Estimates for ideal, clean interfaces

With ML-estimated r²SCAN+rVV10, we obtain for the Ti6O(0001) (P-31c)/FeNi3(111) (Pm-3m) interface a work per unit area to separate the interface into two free surfaces of 5.26 J m⁻². Calculations on R-3 MnTiO3(01-12) on P43212 SiO2(001) with ML-estimated r²SCAN+rVV10 yield a work per unit area to separate the interface into two free surfaces of 2.69 J m⁻². Calculations on the CoSi(110) (P2_13)/Cu2O(110) (Pn-3m) interface with ML-estimated r²SCAN+rVV10 (remark: this method failed a lab check: work of separation) yield a work per unit area to separate the interface into two free surfaces of 2.5 J m⁻². Calculations on the Tl2PtCl6(110) (Fm-3m)/Sb2S3(100) (Pnma) interface with ML-estimated r²SCAN+rVV10 yield a work per unit area to separate the interface into two free surfaces of 0.2 J m⁻². With ML-estimated r²SCAN+rVV10, we obtain for the RuAl(110) (Pm-3m)/HfB12(110) (Fm-3m) interface a work per unit area to separate the interface into two free surfaces of 5.28 J m⁻². With ML-estimated r²SCAN+rVV10, we obtain for I41md NbAs(103) on Pm-3m LaZn(110) a work per unit area to separate the interface into two free surfaces of 2.18 J m⁻². With ML-estimated r²SCAN+rVV10, we obtain for the VH2(111) (Fm-3m)/Co2MnSi(211) (Fm-3m) interface a work per unit area to separate the interface into two free surfaces of 2.85 J m⁻². With ML-estimated r²SCAN+rVV10, we obtain for the Pt(110) (Fm-3m)/Ta3Al2C(110) (P4_132) interface a work per unit area to separate the interface into two free surfaces of 6.36 J m⁻². With ML-estimated r²SCAN+rVV10, we obtain for F-43m AgI(111)B on Fm-3m ZrO2(111) a work per unit area to separate the interface into two free surfaces of 0.25 J m⁻². Calculations on the LuS(100) (Fm-3m)/Bi2SiO5(100) (Cmc2_1) interface with ML-estimated r²SCAN+rVV10 (remark: this method failed a lab check: work of separation) yield a work per unit area to separate the interface into two free surfaces of 2.86 J m⁻². Calculations on the Ni(100) (Fm-3m)/W5Si3(100) (I4/mcm) interface with ML-estimated r²SCAN+rVV10 yield a work per unit area to separate the interface into two free surfaces of 3.32 J m⁻². Calculations on the ZnTe(100) (F-43m)/TaRuSb(110) (F-43m) interface with ML-estimated r²SCAN+rVV10 yield a work per unit area to separate the interface into two free surfaces of 1.26 J m⁻². With ML-estimated r²SCAN+rVV10, we obtain for Cmmm Ta5B6(010) on Fm-3m LiH(100) (remark: this method failed a lab check: work of separation) a work per unit area to separate the interface into two free surfaces of 1.42 J m⁻². Calculations on Rh(001)/SrMoO3(110) with ML-estimated r²SCAN+rVV10 (remark: this method has passed no lab check, and failed one on pairs that react) yield a reversible work per unit area to separate the interface into two free surfaces of 2.59 J m⁻². With ML-estimated r²SCAN+rVV10, we obtain for the Ru2Si(010) (Pnma)/Pd16S7(110) (I-43m) interface a work per unit area to separate the interface into two free surfaces of 3.14 J m⁻². With ML-estimated r²SCAN+rVV10, we obtain for the RuB2(100) (Pmmn)/Li3Sb(111) (Fm-3m) interface (remark: this method failed a lab check: work of separation) a work per unit area to separate the interface into two free surfaces of 1.67 J m⁻².